Estimates for ideal, clean interfaces

We ran surrogate r²SCAN+rVV10 on yttrium dodecaboride (111) deposited on molybdenum(111) and found that its ideal work of separation is 5.09 J m-2. We ran surrogate r²SCAN+rVV10 on lithium(111) deposited on hafnium(0001) and found that its ideal work of separation is 1.84 J m-2. When barium hexafluoronickelate(IV) (11-20) deposited on RbLuSe$_2$(0001) is calculated with surrogate r²SCAN+rVV10, the ideal work of separation is 0.74 J m-2. When P63/mmc Li3P(10-10) on P63/m Si3N4(10-10) is calculated with surrogate r²SCAN+rVV10, the ideal work of separation is 2.3 J m-2. When tantalum monoboride (111) deposited on yttrium orthoferrite (001) is calculated with surrogate r²SCAN+rVV10 (remark: this method failed a lab check: work of separation), the ideal work of separation is 2.92 J m-2. We ran surrogate r²SCAN+rVV10 on HfIr$_3$(111) deposited on Ti$_8$C$_5$(0001) and found that its ideal work of separation is 5.61 J m-2. When PtSb(10-10) deposited on MgAs$_4$(100) is calculated with surrogate r²SCAN+rVV10 (remark: this method failed a lab check: work of separation), the ideal work of separation is 0.82 J m-2. When Pm-3n V3Sn(110) on Fd-3m Si(111) is calculated with surrogate r²SCAN+rVV10 (remark: this method failed a lab check: work of separation), the ideal work of separation is 5.16 J m-2. When CuMnAs(100) deposited on rhenium(0001) is calculated with surrogate r²SCAN+rVV10, the ideal work of separation is 3.67 J m-2. We ran surrogate r²SCAN+rVV10 on hafnium nitride (100) deposited on bismuth trifluoride (010) (remark: this method failed a lab check: work of separation) and found that its ideal work of separation is 2.46 J m-2. We ran surrogate r²SCAN+rVV10 on copper germanium telluride (101) deposited on Li$_2$CeP$_2$(0001) (remark: this method failed a lab check: work of separation) and found that its ideal work of separation is 1.14 J m-2. We ran surrogate r²SCAN+rVV10 on zirconium monogermanide (010) deposited on TaNi$_2$(001) and found that its ideal work of separation is 3.52 J m-2. We ran surrogate r²SCAN+rVV10 on scandium monogermanide (111) deposited on divanadium carbide (010) and found that its ideal work of separation is 3.18 J m-2. We ran surrogate r²SCAN+rVV10 on Nb$_3$Au(100) deposited on potassium fluoride (100) (remark: this method failed a lab check: work of separation) and found that its ideal work of separation is 0.94 J m-2. When yttrium tetraboride (100) deposited on cesium hexachloroplatinate (110) is calculated with surrogate r²SCAN+rVV10 (remark: this method failed a lab check: work of separation), the ideal work of separation is 1.22 J m-2. We ran surrogate r²SCAN+rVV10 on Pm-3m CsBr(110) on R-3c AlF3(10-14) and found that its ideal work of separation is 0.49 J m-2. When tungsten mononitride (0001) deposited on silica(001) (I-42d) is calculated with surrogate r²SCAN+rVV10 (remark: this method failed a lab check: work of separation), the ideal work of separation is 2.33 J m-2. We ran surrogate r²SCAN+rVV10 on cobalt aluminide (110) deposited on holmium(0001) and found that its ideal work of separation is 3.35 J m-2. We ran surrogate r²SCAN+rVV10 on SRO(100) deposited on tetragonal hafnium oxide (001) (remark: this method failed a lab check: work of separation) and found that its ideal work of separation is 1.35 J m-2. When LaCd(111) deposited on sodium antimonide (10-10) is calculated with surrogate r²SCAN+rVV10 (remark: this method failed a lab check: work of separation), the ideal work of separation is 0.96 J m-2. We ran surrogate r²SCAN+rVV10 on hexagonal cobalt(10-11) deposited on chromium nitride (100) (remark: this method failed a lab check: work of separation) and found that its ideal work of separation is 2.2 J m-2. When copper(100) deposited on Ta$_2$Ni(101) is calculated with surrogate r²SCAN+rVV10, the ideal work of separation is 4.3 J m-2. We ran surrogate r²SCAN+rVV10 on lead(100) deposited on RuIn$_3$(001) (remark: this method failed a lab check: work of separation) and found that its ideal work of separation is 1.28 J m-2. When SrTl(110) deposited on lead chlorofluoride (001) is calculated with surrogate r²SCAN+rVV10 (remark: this method failed a lab check: work of separation), the ideal work of separation is 0.85 J m-2.